C12H22Se2Ge2 (P-1) by ML-r²SCAN+rVV10 => mh* 3.8 m₀
Zn11Fe2O14 (Immm) by ML-r²SCAN => mh* 1.62 m₀
SmMgAlO5 (Pbam) by ML-r²SCAN+U => mh* 2.84 m₀
Rb2PuS3 (C2/m) by ML-HSE06+SOC => mh* 3.00 m₀
SrCaAgF5 (Cmcm) by ML-r²SCAN => mh* 6.2 m₀
MnVNiHO5 (P1) by ML-r²SCAN+U => mh* 5.2 m₀
Na3NbSe4 (Fdd2) by ML-r²SCAN+rVV10 => mh* 2.03 m₀
Mn2MgTeO6 (P2_1/c) by ML-r²SCAN => mh* 8.1 m₀
AlZn4CrSb2O12 (P-1) by ML-r²SCAN+U => mh* 8.1 m₀
pyrochlore Cd2Sb2O7 by ML-r²SCAN => mh* 3.9 m₀
Li2TlCoO4 (I-42m) by ML-r²SCAN+U => mh* 3.22 m₀
Cs2SiSe4 (C2/m) by ML-r²SCAN+rVV10 => mh* 1.88 m₀